Machine-learning estimates, not calculations

rhombohedral Ni₃S₂(21-31) on tetragonal Ta₂Ni(101)
functional: estimated r²SCAN+rVV10
work of separation: 3.65 J/m²

tetragonal Rb₂HgO₂(110) on tetragonal BaTe₂(100)
functional: estimated r²SCAN+rVV10
work of separation: 0.39 J/m²

cubic Si(110) on tetragonal PdS(110)
functional: estimated r²SCAN+rVV10
work of separation: 1.99 J/m²

tetragonal Ba₂OTe(001) on tetragonal BaHBr(001)
functional: estimated r²SCAN+rVV10
work of separation: 0.2 J/m²

cubic Mo(100) on cubic MgAu(110)
functional: estimated r²SCAN+rVV10
work of separation: 2.83 J/m²

tetragonal TiH₂(101) on cubic Pd(100)
functional: estimated r²SCAN+rVV10
work of separation: 3.8 J/m²

cubic Na(100) on cubic K(110)
functional: estimated r²SCAN+rVV10
work of separation: 0.32 J/m²

orthorhombic PtSi(100) on cubic BeS(111)A
functional: estimated r²SCAN+rVV10
remark: this method failed a lab check: work of separation
work of separation: 1.49 J/m²

Pnma Sb2S3(100) on Pm-3m RbGeI3(100)
functional: estimated r²SCAN+rVV10
work of separation: 0.29 J/m²

cubic TaN(100) on cubic MgTe₂(100)
functional: estimated r²SCAN+rVV10
remark: this method failed a lab check: work of separation
work of separation: 0.96 J/m²

ζ-Fe2N-type W₂C(101)–Al₃Sc(111) interface
functional: estimated r²SCAN+rVV10
remark: this method has passed no lab check, and failed one on pairs that react
work of separation: 3.5 J/m²

I4/mmm ZrH2(101) on Fm-3m MgO(100)
functional: estimated r²SCAN+rVV10
remark: this method failed a lab check: work of separation
work of separation: 0.98 J/m²

K(110) on SiC(10−10) (4H structure)
functional: estimated r²SCAN+rVV10
remark: this method failed its lab check
work of separation: 1.22 J/m²

cubic CoSi(111) on cubic Ta(111)
functional: estimated r²SCAN+rVV10
work of separation: 4.65 J/m²

tetragonal Sn(110) on tetragonal InGaAs₂(100) [zincblende (110)]
functional: estimated r²SCAN+rVV10
remark: this method failed a lab check: work of separation
work of separation: 0.85 J/m²

tetragonal YSi₂(101) on orthorhombic ZnGeN₂(010)
functional: estimated r²SCAN+rVV10
remark: this method failed a lab check: work of separation
work of separation: 2.08 J/m²

hexagonal Ni₃N(0001) on cubic YRh₂(111)
functional: estimated r²SCAN+rVV10
work of separation: 3.87 J/m²

I4/m Ti5Se4(110) on Pm-3m LiTl(100)
functional: estimated r²SCAN+rVV10
work of separation: 1.1 J/m²

cubic ScAl₃(111) on hexagonal PdTe(10-10)
functional: estimated r²SCAN+rVV10
work of separation: 1.69 J/m²

I4/mmm SrGa4(103) on P4/nbm BaAl2Te4(100)
functional: estimated r²SCAN+rVV10
remark: this method failed a lab check: work of separation
work of separation: 0.45 J/m²

tetragonal Ga₂Te₅(100) on orthorhombic AgCuS(100)
functional: estimated r²SCAN+rVV10
work of separation: 0.54 J/m²

cubic BeSe(110) on rhombohedral RhF₃(01-12)
functional: estimated r²SCAN+rVV10
work of separation: 1.75 J/m²

C40-type NbSi₂(0001)–Cu(111) interface
functional: estimated r²SCAN+rVV10
remark: this method has passed no lab check, and failed one on pairs that react
work of separation: 3.32 J/m²

rock salt-type NaF(110)–V(110) interface
functional: estimated r²SCAN+rVV10
remark: this method failed a lab check: a work of adhesion's change between two substrates
work of separation: 0.81 J/m²